Calculated results with some random noise added

Task: estimate the approximate HSE06 result for the nearest-neighbour pair of the C-on-Si substitution and an extra N atom between lattice sites in 4H-SiC (remark: C_Si–N_i(-1) can rearrange into a lower defect; C_Si–N_i can rearrange into a lower defect; N_i can rearrange into a lower defect).
Answer: binding energy (positive if they attract) (C_Si(0) + N_i(-1) → C_Si–N_i(-1)) 2 eV